Machine-learning estimates for real and hypothetical materials (not first-principles results):

| Formula | Symmetry | System | Method | Impurity solution energy relative to its pure element [eV] |
|---|---|---|---|---|
| cubic Nb | Im-3m, No. 229 | dilute limit of Ga doping | ML-r²SCAN | -0.8 |
| hexagonal Al | P63/mmc, No. 194 | dilute limit of Sb doping | ML-r²SCAN | 1.3 |
| alpha-Cr | - | dilute limit of Sn doping | ML-r²SCAN | 1.1 |
| rhombohedral Sb | R-3m, No. 166 | dilute limit of Sn doping | ML-r²SCAN+rVV10 | 0.1 |